Properties predicted by machine learning

Crystal	Symmetry	System	Theory	Result
Ag2GeF8	P-1	at 300 K	ML-r²SCAN	volumetric heat capacity at constant volume 2.60 MJ/(m³ K)
PdPt3B2 (palladium platinum boride)	Pm, no. 6	-	ML-r²SCAN	lowest plasma frequency ωp 4.56 eV